Estimates, from a fitted model

For each compound: ML-estimated volume per atom [Å³/atom]; ML-estimated formation enthalpy [eV/atom]; ML-estimated Young modulus [GPa]
MnZn2Sb: 20 -0.14 66
WCa3Pb2O11: 13.2 -2.2 140
H4SeBr3N6F: 15.9 -0.09 14
Al2SbRh: 17.4 -0.56 130
MnPBr5: 31 -0.73 18
CsCdC3O3N3: 16.7 -0.77 26
Rb2Zn3Sn2Te8 (#2): 35 -0.58 27
SrGaAu (#216): 25 -0.63 55
Rb2Sn(AsSe3)2: 30 -0.62 27
K2LiZn2H5C4O14 (#14): 10.6 -1.6 51
Ba5CuH5I2BrCl: 26 -1.4 40
B5Sr2IO9: 13.1 -2.8 80
NdMoH3WC5O8: 13.4 -1.3 51
Ca3.55La0.45Bi3: 32 -1.0 57
K3SiO3F: 16.7 -2.7 48
K2NbAgO4: 18.4 -2.1 39